Estimates for ideal, clean interfaces

{"formula": "Ra(100) [Im-3m] grown on TaON(100) [P2_1/c]", "xc": "ML-predicted r²SCAN+rVV10", "remark": "this method failed a lab check: work of separation", "ideal work of separation [J/m^2]": 1.5}
{"formula": "FeNi3(110) [Pm-3m] grown on Ti(10-10) [P6_3/mmc]", "xc": "ML-predicted r²SCAN+rVV10", "ideal work of separation [J/m^2]": 5.3}
{"formula": "Im-3m Ir3Ge7(110) on Fm-3m Ag(110)", "xc": "ML-predicted r²SCAN+rVV10", "ideal work of separation [J/m^2]": 1.9}
{"formula": "Pb(001) on NbC(001) (rock salt structure)", "xc": "ML-predicted r²SCAN+rVV10", "remark": "this method has passed no lab check, and failed one on pairs that react", "ideal work of separation [J/m^2]": 0.9}
{"formula": "LaCu2(0001) [P6/mmm] grown on PrPt2(111) [Fd-3m]", "xc": "ML-predicted r²SCAN+rVV10", "ideal work of separation [J/m^2]": 2.8}
{"formula": "Ti3InN(100) [Pm-3m] grown on Hf3AlN(021) [Cmcm]", "xc": "ML-predicted r²SCAN+rVV10", "ideal work of separation [J/m^2]": 3.7}
{"formula": "BaNbO3(100) [Pm-3m] grown on ZrS(001) [P4/nmm]", "xc": "ML-predicted r²SCAN+rVV10", "ideal work of separation [J/m^2]": 1}
{"formula": "SrNb4O6(001) [P4/mmm] grown on V(110) [Im-3m]", "xc": "ML-predicted r²SCAN+rVV10", "ideal work of separation [J/m^2]": 2.2}